Values estimated by a neural network for real and hypothetical materials.

1. BiO10ScY2Zr2 (space group R-3): ML-DFT-r2SCAN elastic shear modulus 73 GPa